- BaCaPt10 (space group Pmmm), (010) surface: ML-PBEsol work function φ 3.40 eV
- Ni<sub>5</sub>Ga<sub>3</sub> in contact with aluminum antimonide (001): ML-r2SCAN interfacial energy γ 0.80 J/m^2
- amorphous SiO2/HfO2 with an oxide layer of 75% Th and 25% Eu: ML-r2SCAN (remark: a learned potential made the glass; this method failed a lab check; the HfO2 is largely crystalline) Vth change -0.401 V
- I4/mmm Ba4As2O(001) on F-43m TiNiSn(100): ML-r2SCAN+rVV10 with HSE06 band edges valence-band edge of Ba<sub>4</sub>As<sub>2</sub>O above that of TiNiSn -0.45 eV
- TbPtZn<sub>2</sub> (411) (space group Pnma): ML-r2SCAN meta-GGA (r2SCAN) adsorption energy for *O -1.98 eV
- Mg2Ag3Ge5Au70 (space group Imma): ML-r2SCAN modulus of elasticity in shear 17.7 GPa
- BaYAgTe<sub>3</sub> (space group Cmcm), Ag-site Ni: ML-r2SCAN+rVV10 with HSE06 band edges (remark: further charges may be stable) trap level E<sub>t</sub> − E<sub>v</sub> (+1/0) 0.27 eV
- Ga<sub>6</sub>Cu<sub>14</sub>Ag<sub>16</sub>Au<sub>9</sub> (311) (space group C2/m): ML-RPBE RPBE ΔE<sub>ads</sub>(*H) 0.05 eV